## Hf4IrPt in Pmm2
ML-r2SCAN results
lowest of the three principal unscreened plasma energies: 2.30 eV

## Cr2PdSn6 in Cmmm
ML-r2SCAN results
lowest of the three principal unscreened plasma energies: 2.40 eV

## Mg2CoSi3 in P21/m
ML-r2SCAN results
lowest of the three principal unscreened plasma energies: 2.35 eV

## Tm2BiO2 in I4/mmm
ML-r2SCAN results
lowest of the three principal unscreened plasma energies: 0.41 eV

## Cu12BiW3 in C2/c
ML-r2SCAN results
lowest of the three principal unscreened plasma energies: 2.56 eV

## Al3Ti in Pmmn
ML-r2SCAN results
lowest of the three principal unscreened plasma energies: 2.93 eV

## Sc2PtAg3 in P63/mmc
ML-r2SCAN results
lowest of the three principal unscreened plasma energies: 3.50 eV

## Yb2Ni2BPt2Rh in Pmmn
ML-r2SCAN results
lowest of the three principal unscreened plasma energies: 1.92 eV

## SrRuZnGa2 in P4/mmm
ML-r2SCAN results
lowest of the three principal unscreened plasma energies: 2.90 eV

## Cr4NiRu2Ag in R-3m
ML-r2SCAN results
lowest of the three principal unscreened plasma energies: 2.28 eV

## HfMoCTe2 in P3m1
ML-r2SCAN+rVV10 results
lowest of the three principal unscreened plasma energies: 0.54 eV

## V3Sn2Sb2 in C2/m
ML-r2SCAN+rVV10 results
lowest of the three principal unscreened plasma energies: 1.43 eV

## FeAuTe4 in C2/m
ML-r2SCAN results
lowest of the three principal unscreened plasma energies: 3.25 eV

## Ti4NiPd in P4/mmm
ML-r2SCAN results
lowest of the three principal unscreened plasma energies: 3.19 eV

## TiCo3 in Pmmn
ML-r2SCAN results
lowest of the three principal unscreened plasma energies: 3.07 eV

## Ta5InB2 in I4/mcm
ML-r2SCAN results
lowest of the three principal unscreened plasma energies: 2.76 eV